Properties predicted by machine learning for materials that may not exist (not first-principles results).

| formula | space group | case | functional | CV [MJ/(m³ K)] |
|---|---|---|---|---|
| Sr2SnRuO6 (strontium tin ruthenium oxide) | C2/m | at 300 K | ML-DFT-r2SCAN | 2.6 |